Machine-learning estimates.

crystal	symmetry	theory	elastic constant (C12) [GPa]
TiOBr	Pmmn	ML-r2SCAN+U+rVV10	39
CaZn2F6 (calcium zinc fluoride)	#162	ML-r2SCAN+U	78
Sc-Co-Cu compound Sc5Co2Cu	#140	ML-r2SCAN meta-GGA	69
KGa7	R-3m	ML-r2SCAN meta-GGA	33